Values estimated by a neural network for real and hypothetical materials (not simulated directly).

Na₃Fe(SO₄)₃ (R3̄, No. 148), O diffusion via vacancies, ion charge: -2, path: the easiest | ML-r²SCAN on a learned potential's paths | activation barrier for hopping: 0.72 eV